At the ML-DFT (r2SCAN) level, SnRhSr (P6̄2m) shows a quasi-static Q_LSPR (−ε1/ε2) at 633 nm of 0.2.

At the ML-DFT (r2SCAN) level, AuSn₈CuCo₆La₄ (P4̄m2) shows a quasi-static Q_LSPR (−ε1/ε2) at 633 nm of 0.0.

According to ML-DFT (r2SCAN), RuY (Pm3̄m) has a quasi-static Q_LSPR (−ε1/ε2) at 633 nm of 0.2.

According to ML-DFT (r2SCAN), Sn₃BeMg (Cmmm) has a quasi-static Q_LSPR (−ε1/ε2) at 633 nm of 0.7.

According to ML-DFT (r2SCAN), Zn3ZrAu4 (R-3m) has a quasi-static Q_LSPR (−ε1/ε2) at 633 nm of 0.5.

At the ML-r2SCAN+rVV10 level, BiAg₂F₂ (I4/mmm) shows a quasi-static Q_LSPR (−ε1/ε2) at 633 nm of 0.3.

According to ML-DFT (r2SCAN), La2CuIn3Ge4 (P-4m2) has a quasi-static Q_LSPR (−ε1/ε2) at 633 nm of 0.2.

According to ML-DFT (r2SCAN), TiTa₄HfPC₂ (P3̄m1) has a quasi-static Q_LSPR (−ε1/ε2) at 633 nm of 0.0.

According to ML-DFT (r2SCAN), CdRuSc₂ (P4/mmm) has a quasi-static Q_LSPR (−ε1/ε2) at 633 nm of 0.0.

According to ML-DFT (r2SCAN), RhGa₆Hf (Amm2) has a quasi-static Q_LSPR (−ε1/ε2) at 633 nm of 0.1.

According to ML-DFT (r2SCAN), Y2NpAl7Fe3Ge (P31m) has a quasi-static Q_LSPR (−ε1/ε2) at 633 nm of 0.0.

According to ML-r2SCAN+rVV10, Bi₈Sn₂Tc₃In₃ (Pmmn) has a quasi-static Q_LSPR (−ε1/ε2) at 633 nm of 0.0.